Machine-learning estimates, not calculations

[ML-r2SCAN+rVV10] film of P2₁/c Pt₅Se₄(001) on P6₃/m Nb₃Te₄(101̄0): ideal work of separation = 1.26 J/m²
[ML-r2SCAN+rVV10] film of I4/m Zr₅Te₄(100) on R3̄m Sb(0001): ideal work of separation = 0.38 J/m²
[ML-r2SCAN+rVV10] film of Cmcm YGe(001) on P6₃/mmc ZrNi₃(101̄0): ideal work of separation = 3.11 J/m²
[ML-r2SCAN+rVV10] film of Fd3̄m YNi₂(110) on Pm3̄m BaZrO₃(110) (remark: this method failed a lab check: work of separation): ideal work of separation = 1.84 J/m²